Rough figures, taken from calculations and perturbed at random

## monoclinic gallia, Ca at the Ga position paired with Mg at the Ga position
approximate HSE06 results
pairing energy (Ca_Ga⁻ + Mg_Ga⁰ ⇌ (Ca_Ga–Mg_Ga)⁻, energy cost of separating the pair): 0.14 eV

## monoclinic HfO2 [P21/c], Nb on Hf's site next to Sc on Hf's site
approximate HSE06 results
pairing energy (neutral defects, energy cost of separating the pair): 3.16 eV

## monoclinic ZrO2 [P21/c], interstitial O next to interstitial O
approximate HSE06 results
remark: O_i–O_i(0) is lower with its parts further apart
pairing energy (neutral defects, energy cost of separating the pair): 0.07 eV

## alpha-quartz SiO2 [P3221], As on Si's site next to Ga on Si's site
approximate HSE06 results
pairing energy (As_Si⁺ + Ga_Si⁻ ⇌ (As_Si–Ga_Si)⁰, energy cost of separating the pair): 1.16 eV

## zinc-blende gallium(III) arsenide, B at the Ga position paired with S at the As position
approximate HSE06 results
pairing energy (B_Ga⁰ + S_As⁺ + e⁻ ⇌ (B_Ga–S_As)⁰, energy cost of separating the pair): 0.03 eV

## rutile titania, H interstitial defect paired with a H interstitial defect
approximate HSE06 results
remark: sensitive to the host's soft mode
pairing energy (H_i⁺ + H_i⁺ ⇌ (H_i–H_i)²⁺, energy cost of separating the pair): 0.44 eV

## cubic scandium(III) oxide [#206], Mg at the Sc position paired with an O vacancy
approximate HSE06 results
pairing energy (neutral defects, energy cost of separating the pair): 4.1 eV

## 4H-silicon carbide, O at the C position paired with O at the C position
approximate HSE06 results
pairing energy (EF = Ev + Eg/2, energy cost of separating the pair): 0.66 eV

## wurtzite gallium(III) nitride [#186], In at the Ga position paired with S at the N position
approximate HSE06 results
pairing energy (In_Ga⁰ + S_N⁺ ⇌ (In_Ga–S_N)⁺, energy cost of separating the pair): -0.01 eV

## theta-aluminium oxide, Si at the Al position paired with a H interstitial defect
approximate HSE06 results
pairing energy (EF = Ev + Eg/2, energy cost of separating the pair): -0.61 eV

## cubic diamond (carbon), N on a lattice site paired with N on a lattice site
approximate HSE06 results
pairing energy (N_C⁰ + N_C⁰ ⇌ (N_C–N_C)⁰, energy cost of separating the pair): 3.5 eV

## silicon-I, Bi on a lattice site paired with a Ni interstitial defect
approximate HSE06 results
pairing energy (EF = Ev + Eg/2, energy cost of separating the pair): -0.2 eV

## β-silicon nitride [#176], Ti at the Si position paired with a H interstitial defect
approximate HSE06 results
pairing energy (Ti_Si⁰ + H_i⁺ ⇌ (Ti_Si–H_i)⁺, energy cost of separating the pair): -0.09 eV

## rhombohedral lanthanum aluminum oxide, N at the O position paired with Si at the Al position
approximate HSE06 results
pairing energy (N_O⁰ + Si_Al⁺ ⇌ (N_O–Si_Al)⁺, energy cost of separating the pair): 0.46 eV

## cubic yttrium(III) oxide [#206], O vacancy paired with an O vacancy
approximate HSE06 results
pairing energy (V_O⁻ + V_O⁰ ⇌ (V_O–V_O)⁻, energy cost of separating the pair): -0.09 eV

## HZO (HfZrO4) [#7], F at the O position paired with a Zr vacancy, alloy with ordered site occupancy
approximate HSE06 results
remark: F_O–v_Zr(+1) can rearrange into a lower defect; the host may rearrange around F_O–v_Zr(+1); F_O–v_Zr can rearrange into a lower defect; v_Zr(0) can rearrange into a lower defect; the host may rearrange around v_Zr(0); v_Zr can rearrange into a lower defect
pairing energy (F_O⁺ + V_Zr⁰ ⇌ (F_O–V_Zr)⁺, energy cost of separating the pair): 0.31 eV